Estimates for ideal, clean interfaces

Bi₂Ir₂O₇(100) deposited on YB₄(001) by estimated r²SCAN+rVV10 -> work of separation W_sep 3.83 J/m^2
Au(100) deposited on TiS₃(001) by estimated r²SCAN+rVV10 (remark: this method failed a lab check: work of separation) -> work of separation W_sep 0.71 J/m^2
VH₂(111) deposited on RbTbS₂(0001) by estimated r²SCAN+rVV10 (remark: this method failed a lab check: work of separation) -> work of separation W_sep 0.23 J/m^2
Co₂FeAl(110) deposited on CdGeAs₂(100) by estimated r²SCAN+rVV10 (remark: this method failed a lab check: work of separation) -> work of separation W_sep 2.37 J/m^2
Fm-3m NdSe(100) on Im-3m Cs(100) by estimated r²SCAN+rVV10 -> work of separation W_sep 0.34 J/m^2
CuGaTe₂(110) deposited on cubic ZnS(110) by estimated r²SCAN+rVV10 -> work of separation W_sep 0.22 J/m^2
LaPt₂(100) deposited on LaMg(100) by estimated r²SCAN+rVV10 -> work of separation W_sep 2.69 J/m^2
TaSe₃(001) deposited on HfGeTe₄(010) by estimated r²SCAN+rVV10 (remark: this method failed a lab check: work of separation) -> work of separation W_sep 0.22 J/m^2
Zr₅Al₃C(101̄0) deposited on TlI(010) by estimated r²SCAN+rVV10 (remark: this method failed a lab check: work of separation) -> work of separation W_sep 0.74 J/m^2
CaAgAs(101̄0) deposited on hexagonal CdSe(101̄0) by estimated r²SCAN+rVV10 -> work of separation W_sep 1.3 J/m^2
La(111) on CoSi2(111) (fluorite structure) by estimated r²SCAN+rVV10 (remark: this method has passed no lab check, and failed one on pairs that react) -> work of separation W_sep 3.49 J/m^2
Pnnm Pd2B(110) on P42/mnm Ti2N(110) by estimated r²SCAN+rVV10 -> work of separation W_sep 4.52 J/m^2